Approximate values from a learned model for known or invented materials (not first-principles results).

With ML-r2SCAN, we obtain for a-HfSiO4 covered by Mg3Sr (remark: a learned potential made the glass; this method failed a lab check) a WF_eff of 3.6 eV. Calculations on a Cr2AlC(0001) (P6_3/mmc)/Cu3AsS4(010) (Pmn2_1) Schottky contact with ML-r2SCAN+rVV10 with HSE06 band edges (remark: this method failed a lab check) yield an n-SBH of 0.4 eV. Calculations on In0.8125Ga0.1875As0.5625P0.4375/AlAs0.5Sb0.5 on InP(001) with ML-HSE06+SOC (remark: this method failed a lab check) yield a CBO (AlAs0.5Sb0.5 relative to In0.8125Ga0.1875As0.5625P0.4375) of 0.8 eV. Calculations on a Mo2N contact on 6H-SiC(000-1) with ML-r2SCAN with HSE06 band edges (remark: this method failed a lab check) yield an n-SBH of 1.4 eV.